Values estimated by a neural network:

ML-HSE run on AgBiBaSe3 (C2/m, monoclinic) finished: predicted direct gap E_g,dir with spin-orbit coupling included = 0.92 eV
ML-r²SCAN+rVV10 run on Rb3Li6Nb2Sb5S19 (I-42m) finished: predicted direct gap E_g,dir with spin-orbit coupling included = 1.63 eV
ML-HSE run on LaLiPH (P4/nmm, tetragonal) finished: predicted direct gap E_g,dir with spin-orbit coupling included = 0.90 eV
ML-r²SCAN+rVV10 run on TlRbB2Br4Cl4 (R-3, rhombohedral) finished: predicted direct gap E_g,dir with spin-orbit coupling included = 4.63 eV
ML-HSE run on Sn4OF6 (P212121, orthorhombic) finished: predicted direct gap E_g,dir with spin-orbit coupling included = 4.09 eV
ML-r²SCAN run on Fr2ZrTe3O12 (R-3m) finished: predicted direct gap E_g,dir with spin-orbit coupling included = 2.73 eV
ML-GW (G0W0 from r²SCAN) run on ZnMg5Te6 (P3, trigonal) finished: predicted direct gap E_g,dir with spin-orbit coupling included = 3.45 eV
ML-r²SCAN run on ScRhS3 (Pnma, orthorhombic) finished: predicted direct gap E_g,dir with spin-orbit coupling included = 1.02 eV
ML-r²SCAN run on MoNa3O3F3 (R3, rhombohedral) finished: predicted direct gap E_g,dir with spin-orbit coupling included = 4.44 eV
ML-r²SCAN+rVV10 run on Sn28HfTe3I40 (Immm, orthorhombic) finished: predicted direct gap E_g,dir with spin-orbit coupling included = 0.84 eV
ML-HSE run on ordered Al0.5Ga0.5Cu2SbO6 (Fmm2, orthorhombic) finished: predicted direct gap E_g,dir with spin-orbit coupling included = 3.28 eV
ML-r²SCAN+rVV10 run on Ba2NaErSc2Te7 (R-3m) (remark: 4f levels left out) finished: predicted direct gap E_g,dir with spin-orbit coupling included = 1.05 eV
ML-HSE run on CaLa2Te6Pb2 (Immm, orthorhombic) finished: predicted direct gap E_g,dir with spin-orbit coupling included = 1.16 eV
ML-GW (G0W0 from r²SCAN) run on Ba2InAsTe5 (Cmc21) finished: predicted direct gap E_g,dir with spin-orbit coupling included = 1.56 eV
ML-r²SCAN+rVV10 run on Na2Cs3RbBr6 (C2/m, monoclinic) finished: predicted direct gap E_g,dir with spin-orbit coupling included = 4.57 eV
ML-r²SCAN+rVV10 run on YbScCl6 (C2) finished: predicted direct gap E_g,dir with spin-orbit coupling included = 0.81 eV
ML-r²SCAN+rVV10 run on ordered Mg2PI0.5Br0.5 (I-4, tetragonal) finished: predicted direct gap E_g,dir with spin-orbit coupling included = 2.70 eV
ML-r²SCAN+rVV10 run on C14H20O6 (P-1, triclinic) finished: predicted direct gap E_g,dir with spin-orbit coupling included = 3.91 eV
ML-HSE run on lead(IV) sulfide (C2/m, monoclinic) finished: predicted direct gap E_g,dir with spin-orbit coupling included = 1.30 eV
ML-r²SCAN+rVV10 run on Al2Ca3Ba4Se10 (P212121, orthorhombic) finished: predicted direct gap E_g,dir with spin-orbit coupling included = 2.68 eV
ML-r²SCAN run on beta-tin tetraborate finished: predicted direct gap E_g,dir with spin-orbit coupling included = 4.37 eV
ML-r²SCAN+rVV10 run on BaTe3Se6 (Cmc21, orthorhombic) finished: predicted direct gap E_g,dir with spin-orbit coupling included = 0.57 eV
ML-HSE run on Tl3Al4KF16 (Cmcm, orthorhombic) finished: predicted direct gap E_g,dir with spin-orbit coupling included = 5.92 eV
ML-r²SCAN run on LiGdNiSn (F-43m) finished: predicted direct gap E_g,dir with spin-orbit coupling included = 0.83 eV
ML-r²SCAN+rVV10 run on Bi4Ca7O (C2/m, monoclinic) finished: predicted direct gap E_g,dir with spin-orbit coupling included = 0.68 eV
ML-HSE run on Bi3In2LuH18 (P-1, triclinic) finished: predicted direct gap E_g,dir with spin-orbit coupling included = 3.51 eV
ML-GW (G0W0 from r²SCAN) run on strontium tellurate (Pbcn, orthorhombic) finished: predicted direct gap E_g,dir with spin-orbit coupling included = 5.37 eV
ML-HSE run on Nb2SrS6 (C2/m, monoclinic) finished: predicted direct gap E_g,dir with spin-orbit coupling included = 1.76 eV
ML-HSE run on CsSrHfF7 (Cmcm) finished: predicted direct gap E_g,dir with spin-orbit coupling included = 8.85 eV
ML-r²SCAN run on PtAgPSe2 (Cmc21, orthorhombic) finished: predicted direct gap E_g,dir with spin-orbit coupling included = 0.48 eV
ML-r²SCAN run on HfCoKS3 (P21/m, monoclinic) finished: predicted direct gap E_g,dir with spin-orbit coupling included = 0.49 eV
ML-r²SCAN run on Ba7SiN6 (Ibam, orthorhombic) finished: predicted direct gap E_g,dir with spin-orbit coupling included = 0.97 eV